Output of a DFT surrogate for materials that may not exist.

Calculations on Ba4 Bi2 O1 in I4/mmm, no. 139 with ML-HSE06 yield a predicted bandgap energy of 1.0 eV.